Machine-learning estimates, not calculations

ML-predicted HSE06 run on SiC (space group P63mc), I hopping via vacancies, 4H, on Si's site, paired with a vacancy of Si, charge -1 finished: migration barrier = 5.06 eV
ML-predicted HSE06 run on diamond cubic Si (space group Fd-3m), Ti at a site normally held by Si with the Pt_Si substitutional defect as its nearest neighbour (remark: shallow levels aren't counted) finished: distance of the +1/0 level below the conduction band = 0.83 eV